Machine-learning estimates for possibly hypothetical materials.

At the ML-r²SCAN+rVV10 level, the Pd(001)/TaSi₂(0001) interface (remark: this method failed a lab check) shows a work of separation of 4.97 J/m².

At the ML-r²SCAN level, rhodium hafnium germanide (Rh₂HfGe) [Cmcm] shows an estimated band gap of 0.00 eV.

According to ML-r²SCAN+rVV10, the (011) surface of NaMgSb [Pnma] has a surface energy of 0.57 J/m².

At the ML-r²SCAN+U level, Sc19CoO30 [P1] shows a mean electron effective mass of 32 electron masses.

At the ML-r²SCAN+rVV10 level, S₂BiTe₂ (2L) (remark: this method failed a lab check) shows a work of separation of 0.329 J/m².

At the ML-r²SCAN+rVV10 level, amorphous Si75Sr25 oxynitride with 42% N (remark: a learned potential made the glass) shows a density of 3.22 g/cm³.

According to ML-r²SCAN on a learned potential's paths, interstitial Ni diffusion in La₆Si₄Ni₉Rh₂ [R3̄m] (path: the easiest) has a migration barrier of 0.73 eV.

At the ML-r²SCAN level, amorphous aluminum magnesium titanium oxide (Al₀.₇Mg₀.₂₆Ti₀.₀₄O₁.₃₉) (remark: a learned potential made the glass) shows a static dielectric constant of 9.1.

At the ML-r²SCAN level, CoGeSn₂ [P3̄m1] shows a plasma frequency of 5.14 eV.

At the ML-HSE level, CsTaCu2Te2S2 [Cmm2] shows an electronic permittivity of 5.19.

At the ML-r²SCAN level, amorphous B-C-Fe-Ba (29 at.% C, 16 at.% Fe and 14 at.% Ba, balance B, ρ = 2.634 g/cm³) (remark: a learned potential made the glass) shows a static dielectric constant of 14.8.

At the ML-GGA-PBEsol level, a (123̄2) slab of scandium titanium nitride (Sc₃Ti₅N₈) [R3̄m] shows a work function of 2.66 eV.

At the ML-r²SCAN level, lithium in palladium at 550 K shows a free energy of segregation to grain boundaries of -0.03 eV.

According to ML-r²SCAN with hybrid band edges, amorphous Ca0.6Si0.4O1.4 on 4H-SiC (remark: a learned potential made the glass; this method failed a lab check) has an electron barrier of 1.03 eV.

According to ML-r²SCAN+rVV10, TiN(001) on PtCoO2(01−12) (delafossite structure) (remark: this method failed a lab check) has a work of separation of 2.16 J/m².

At the ML-r²SCAN level, Lu15ZnAg3S25 [P-1] shows a static dielectric constant of 16.1.

At the ML-r²SCAN level, a (105) slab of scandium uranium rhodium carbide (ScU₇Rh₄C₈) [I4/mmm] shows a surface energy of 1.71 J/m².

At the ML-r²SCAN with HSE06's shift level, amorphous Te-Se (26 at.% Se, balance Te) (remark: a learned potential made the glass; this method failed a lab check) shows an estimated Tauc gap of 0.57 eV.

According to ML-HSE, AgB₁₃C₂(011) [Imma] (from the bulk band edges) has an ionization potential of 5.62 eV.

At the ML-r²SCAN+rVV10 with HSE06 band edges level, Cu3Au(111) on MgSiN2(100) (β-NaFeO2 structure) shows an electron barrier of 3.42 eV.

At the ML-r²SCAN+rVV10 level, amorphous Si54Ba26Ca15La5 oxide (remark: a learned potential made the glass) shows a Young's modulus of 60 GPa.

At the ML-r²SCAN+U, with HSE06's ε∞ level, strontium barium nickel oxide (Sr₂BaNiO₄) [P4/nmm] shows a static dielectric constant of 20.4.

According to ML-r²SCAN, manganese scandium vanadium oxide (MnSc₇V₈O₃₂) [P1] has an electronic permittivity of 5.07.

According to ML-HSE06 with spin–orbit coupling, the Al₀.₅₆₂₅Ga₀.₄₃₇₅As/GaP₀.₃₇₅Sb₀.₆₂₅ heterojunction (substrate: GaSb(110)) (remark: this method failed a lab check) has a hole barrier from the first layer into the second of -0.46 eV.

At the ML-r²SCAN+rVV10 level, amorphous N-B (7 at.% B, balance N, ρ = 2.369 g/cm³) (remark: a learned potential made the glass) shows a formation energy of -0.02 eV/atom.

According to ML-r²SCAN+rVV10, ZnTe(110) [F4̄3m] on top of NiTe₂(0001) [P3̄m1] (remark: this method failed a lab check) has a work of separation of 0.31 J/m².

At the ML-r²SCAN+rVV10, quasi-harmonic to first order level, the Ti-Mo compound Ti₄Mo₃ [Cm] shows a mean linear thermal expansion at 300 K by r2SCAN of 6.8 10⁻⁶/K.

According to ML-r²SCAN+rVV10, a (010) slab of silver calcium gallium sulfide (AgCa₂GaS₄) [Pmn2₁] has an ionization potential of 5.42 eV.

According to ML-r²SCAN and r²SCAN+rVV10, BaZn₇Si₇As₁₄P₂ [I4mm] has a static dielectric constant of 14.6.

At the ML-r²SCAN level, the Sm-Pt-Pb compound Sm₅Pt₂Pb [R3̄m] shows a formation energy of -0.88 eV per atom.

According to ML-HSE, the point defect F_O in CaO₂ (calcium dioxide) [C2/c] (remark: further charges may be stable) has a transition level above valence band (0/-1) of 1.73 eV.

At the ML-HSE level, RhS3O9 [Cc] shows an estimated band gap of 2.20 eV.